Machine-learning estimates, not calculations

{"formula": "α-V3S(110) on layered antiperovskite Na4OI2(001)", "xc": "ML-r2SCAN+rVV10", "remark": "this method failed a lab check: work of separation", "work of separation [J/m²]": 0.42}
{"formula": "hexagonal Tc(0001) on palmierite-type Sr3V2O8(01-12)", "xc": "ML-r2SCAN+rVV10", "remark": "this method failed a lab check: work of separation", "work of separation [J/m²]": 1.07}
{"formula": "rhombohedral BaSnF6(11-20) on tetragonal CuAlS2(101)", "xc": "ML-r2SCAN+rVV10", "work of separation [J/m²]": 0.89}
{"formula": "bcc Nb(111) on fcc Th(111)", "xc": "ML-r2SCAN+rVV10", "work of separation [J/m²]": 3.07}
{"formula": "cubic YPt3(110) on cubic RbAu(110)", "xc": "ML-r2SCAN+rVV10", "remark": "this method failed a lab check: work of separation", "work of separation [J/m²]": 2}
{"formula": "α-Pt2Si(100) on cubic HfN(100)", "xc": "ML-r2SCAN+rVV10", "work of separation [J/m²]": 2.72}
{"formula": "hexagonal HfB2(0001) on α-GaGeTe(0001)", "xc": "ML-r2SCAN+rVV10", "remark": "this method failed a lab check: work of separation", "work of separation [J/m²]": 1.57}
{"formula": "tetragonal AgLaOS(001) on half-Heusler ThNiSn(100)", "xc": "ML-r2SCAN+rVV10", "work of separation [J/m²]": 1.87}